Estimates, from a fitted model

# ML-estimated Debye temperature θ_D [kelvins]; ML-estimated enthalpy of formation [eV per atom]
HfO6Si2: 550 -3.40
Cu2GeSe1.7S1.3: 270 -0.33
BaZnPCl: 280 -1.52
Cu2RbSe2: 190 -0.62
Ti0.97V0.03: 390 -0.01
B6Ir8La3: 360 -0.66
TaSe1.8Te0.2 [R3m]: 190 -0.87
Nb0.06Ta0.94: 260 -0.03